Approximate values: calculated results with some random noise added.

For a system consisting of sample 7 of silicon contacted by amorphous Ti0.50Si0.50 with the Si atom at site 3 of plane 2 (adjacent to 1 Ti and 4 Si) replaced by Ga, the approximate r2SCAN (Ansatz, on VASP's structure) segregation energy from the bulk is about -0.96 eV.
The approximate r2SCAN (VASP, relaxed) segregation energy from the bulk for silicon contacted by amorphous Ti0.50Si0.50 (sample 11) with Ga in place of Si at site 1 of plane 3 (4 neighboring Si atoms) is about -0.44 eV.
The entry for S for Si in the film (site 2, with 2 Ti, 3 Ge and 2 Si as neighbours) at a contact of amorphous Ti0.50(Si,Ge)0.50 on Si0.5Ge0.5, sample 1 records the approximate r2SCAN (VASP, relaxed) segregation energy from the bulk as -2.26 eV.
Approximate HSE06 (Ansatz, unrelaxed, k points: 2) | sample 16 of silicon contacted by amorphous Ti0.50Si0.50 with the Si atom at site 2 of plane 2 (adjacent to 1 Ti and 3 Si) replaced by B | segregation energy from the bulk | about -0.62 eV
Evaluating the segregation energy from the bulk for S for Ge in the film (site 1, with 5 Ti and 1 Ge as neighbours) at a contact of amorphous Ti0.50(Si,Ge)0.50 on Si0.5Ge0.5, sample 13 with approximate r2SCAN (VASP, relaxed) gives -2.9 eV.
Modelling silicon contacted by amorphous Ti0.50Si0.50 (sample 17) with S in place of Si at site 1 of plane 5 (4 neighboring Si atoms) with approximate r2SCAN (VASP, relaxed), one finds that the segregation energy from the bulk is -0.45 eV.
We consider silicon contacted by amorphous Ti0.50Si0.50 (sample 17) with Sb in place of Si at site 1 of plane 3 (4 neighboring Si atoms), for which the approximate r2SCAN (VASP, unrelaxed) segregation energy from the bulk is about -0.36 eV.
For the segregation energy from the bulk for Sb for Si in plane 1 (site 5, with 4 Ti and 2 Si as neighbours) at a contact of amorphous Ti0.50(Si,Ge)0.50 on Si0.5Ge0.5, wide sample 4, the approximate HSE06 (Ansatz, unrelaxed) value is about -0.84 eV.
In this work, the segregation energy from the bulk for sample 11 of silicon contacted by amorphous Ti0.50Si0.50 with the Si atom at site 1 of plane 2 (adjacent to 1 Ti and 4 Si) replaced by P at the approximate HSE06 + spin-orbit coupling level is -0.46 eV.
Within the approximate HSE06 + spin-orbit coupling approximation, the segregation energy from the bulk for silicon contacted by amorphous Ti0.50Si0.50 (sample 1) with Sb in place of Si at site 1 of plane 2 (4 neighboring Si atoms) takes the value about -0.67 eV.
